# Machine-learning estimates for possibly hypothetical materials

ML-r2SCAN with HSE06 band edges run on Hf2Ni on c-BN(110) (remark: this method failed a lab check) finished: n-type Schottky barrier = 3.25 eV
ML-r2SCAN+rVV10 run on RhTe2/1L-h-BN junction finished: unrelaxed separation energy per unit area = 0.25 J m⁻²